Surrogate-model predictions.

According to ML-r2SCAN+rVV10, amorphous Si5Te62In33 (remark: a learned potential made the glass) has a Young's modulus (Y) of 24.9 GPa.